According to ML-r2SCAN meta-GGA, a-AlSrSiON (15.7 at.% Al, 15.7 at.% Sr, 12.2 at.% Si, 42.4 at.% O and 14.1 at.% N) (remark: a learned potential made the glass) has an E_form of -2.65 eV/atom.